Estimated by a model fitted to DFT

compound & space group & system & method & binding energy (positive if they attract) (Cd_Ga(-1) + Cl_i(+1) → Cd_Ga–Cl_i(0)) [eV] \\
\hline
wurtzite GaN & P63mc & Cd on Ga's site next to interstitial Cl & ML-predicted HSE06 & 0.85 \\